Task: estimate the ML-r2SCAN+rVV10 result for mercury gallium telluride (space group I-4, no. 82).
Answer: conduction-band effective mass 0.173 m₀

Task: estimate the ML-r2SCAN+rVV10 result for C3H8CuN2O4 (space group P21/c).
Answer: conduction-band effective mass 25.1 m₀

Task: estimate the ML-r2SCAN+rVV10 result for CsTlCdBr4 (space group P21/m).
Answer: conduction-band effective mass 0.75 m₀

Q: What does ML-r2SCAN+U give for InCoO3 (space group R-3, no. 148)?
A: The conduction-band effective mass is 0.95 m₀.